{"compound": "InLaPd2Rh3Sn2", "space_group": "P63/mmc, no. 194", "method": "ML-DFT-r2SCAN", "ρ(300 K) [μΩ cm]": 25.4}
{"compound": "FeMo3NPt", "space_group": "P213, no. 198", "method": "ML-DFT-r2SCAN", "ρ(300 K) [μΩ cm]": 123}
{"compound": "Ba2La3Y9Ni4", "space_group": "C2/m", "method": "ML-DFT-r2SCAN", "ρ(300 K) [μΩ cm]": 200}
{"compound": "W-phase MgYZn2", "method": "ML-DFT-PBEsol", "ρ(300 K) [μΩ cm]": 10.9}
{"compound": "InPt2Sr", "space_group": "P63/mmc, no. 194", "method": "ML-PBEsol + spin-orbit coupling", "ρ(300 K) [μΩ cm]": 16.1}
{"compound": "SmLu2Bi3", "space_group": "P-3m1", "method": "ML-DFT-r2SCAN", "ρ(300 K) [μΩ cm]": 25.4}
{"compound": "AgMgPdSn", "space_group": "P-62c, no. 190", "method": "ML-DFT-r2SCAN", "ρ(300 K) [μΩ cm]": 10.7}
{"compound": "CuPtTe2", "space_group": "P-3m1, no. 164", "method": "ML-DFT-PBEsol", "ρ(300 K) [μΩ cm]": 17.0}
{"compound": "Au2CoCr2NbTi4", "space_group": "P4/mmm, no. 123", "method": "ML-DFT-r2SCAN", "ρ(300 K) [μΩ cm]": 33.9}
{"compound": "La6In7GaRe4", "space_group": "Cm", "method": "ML-DFT-r2SCAN", "ρ(300 K) [μΩ cm]": 156}
{"compound": "As8AuPt3", "space_group": "R-3, no. 148", "method": "ML-DFT-r2SCAN", "ρ(300 K) [μΩ cm]": 33.9}
{"compound": "BaCuPt3", "space_group": "I4mm", "method": "ML-DFT-r2SCAN", "ρ(300 K) [μΩ cm]": 22.1}